Machine-learning estimates, not calculations

P4/mmm NbIr(100) on Cmcm Sr2Ta2O7(010) was studied in estimated r2SCAN+rVV10 (remark: this method failed a lab check: work of separation), where its ideal work of separation (W_sep) equals 2.28 J/m2.